ML-r2SCAN+rVV10 gives ZrSiSeSO5 (space group C2) a predicted derivative of the smallest direct gap with respect to ln V of -0.36 eV. ML-r2SCAN+rVV10 gives Sn4SCl6 (space group Cm) a predicted derivative of the smallest direct gap with respect to ln V of 1.68 eV. ML-r2SCAN gives Bi3ScO6 (space group R-3) a predicted derivative of the smallest direct gap with respect to ln V of 2.15 eV. ML-r2SCAN gives Ca2AlNbO6 (space group P31m) a predicted derivative of the smallest direct gap with respect to ln V of -2.03 eV. ML-r2SCAN gives AgInGe2O6 (space group C2/c) a predicted derivative of the smallest direct gap with respect to ln V of 0.15 eV. ML-r2SCAN+rVV10 gives C10H10Rb2O8Cr2 (space group Cc) a predicted derivative of the smallest direct gap with respect to ln V of 0.30 eV. ML-r2SCAN predicts that KLi6(BO3)2F (space group Pnma) has a predicted derivative of the smallest direct gap with respect to ln V of -5.76 eV. ML-r2SCAN+rVV10 predicts that Si2OS3 (space group P2/c) has a predicted derivative of the smallest direct gap with respect to ln V of 1.30 eV. ML-r2SCAN gives K4PC3N15 (space group Pccm) a predicted derivative of the smallest direct gap with respect to ln V of 0.00 eV. ML-r2SCAN+rVV10 predicts that NH4LaPO4F (space group Cc) has a predicted derivative of the smallest direct gap with respect to ln V of -4.66 eV. ML-r2SCAN+rVV10 predicts that CH2ClF (space group P21) has a predicted derivative of the smallest direct gap with respect to ln V of -0.08 eV. ML-r2SCAN gives Ca3ScV3N8 (space group R-3m) a predicted derivative of the smallest direct gap with respect to ln V of 0.75 eV. ML-r2SCAN+rVV10 gives Ag3Sc3ZrTe8 (space group R-3m) a predicted derivative of the smallest direct gap with respect to ln V of 2.30 eV. ML-r2SCAN+U predicts that RaMn(PO4)ClF (space group P21/c) has a predicted derivative of the smallest direct gap with respect to ln V of -0.66 eV. ML-r2SCAN+rVV10 predicts that Si4Te6Rh2S3 (space group R32) has a predicted derivative of the smallest direct gap with respect to ln V of 1.25 eV. ML-r2SCAN gives BaBO2(OH) (space group P21/c) a predicted derivative of the smallest direct gap with respect to ln V of -5.07 eV. ML-r2SCAN gives Cu3P2O8 (space group P21/c) a predicted derivative of the smallest direct gap with respect to ln V of 0.72 eV. ML-r2SCAN+rVV10 predicts that Si2GeSb2O9 (space group C2/m) has a predicted derivative of the smallest direct gap with respect to ln V of 0.90 eV. ML-r2SCAN predicts that La2Ag2O2TeSe (space group P4mm) has a predicted derivative of the smallest direct gap with respect to ln V of -3.06 eV. ML-r2SCAN+rVV10 predicts that BaSb5AsS6 (space group P1) has a predicted derivative of the smallest direct gap with respect to ln V of 2.66 eV. ML-r2SCAN predicts that TaBa2(N3)5 (space group P2/c) has a predicted derivative of the smallest direct gap with respect to ln V of 0.49 eV. ML-r2SCAN+rVV10 gives C8H12N2S2Mg2 (space group Cmc21) a predicted derivative of the smallest direct gap with respect to ln V of 0.41 eV. ML-r2SCAN gives SrHo2CuO5 (space group Pnma) (remark: 4f levels left out) a predicted derivative of the smallest direct gap with respect to ln V of 0.02 eV. ML-r2SCAN predicts that AgAsO4 (space group C2/c) has a predicted derivative of the smallest direct gap with respect to ln V of -1.17 eV. ML-r2SCAN predicts that Sr2In2Si6O13 (space group P-62m) has a predicted derivative of the smallest direct gap with respect to ln V of 1.96 eV. ML-r2SCAN predicts that neodymium oxybromide (space group P4/nmm) (remark: 4f levels left out) has a predicted derivative of the smallest direct gap with respect to ln V of 3.48 eV. ML-r2SCAN gives Zn2HfO4 (space group C2/m) a predicted derivative of the smallest direct gap with respect to ln V of -2.33 eV. ML-r2SCAN+rVV10 gives AlTeSe2 (space group Pm) a predicted derivative of the smallest direct gap with respect to ln V of 0.53 eV. ML-r2SCAN gives ScSnTaO6 (space group P42nm) a predicted derivative of the smallest direct gap with respect to ln V of -2.82 eV. ML-r2SCAN gives PtZr7O16 (space group P1) a predicted derivative of the smallest direct gap with respect to ln V of -2.30 eV. ML-r2SCAN+rVV10 gives BiAsTeSe2 (space group R3m) a predicted derivative of the smallest direct gap with respect to ln V of 4.28 eV. ML-r2SCAN gives Y2AlGaF12 (space group C2) a predicted derivative of the smallest direct gap with respect to ln V of -5.29 eV.